Estimated by a model fitted to DFT

ML-HSE06 gives the first-neighbour pair formed by Fe on the Sn sublattice and the Y-on-Sn substitution in tetragonal SnO (remark: shallow levels aren't counted) a ε(+2/+1) measured down from the conduction band edge of 0.49 eV.

surrogate HSE06 predicts that a complex of Zr replacing a Ga atom and an extra, interstitial Cu atom in monoclinic Ga2O3 (remark: shallow levels aren't counted) has a ε(+2/0) measured down from the conduction band edge of 0.59 eV.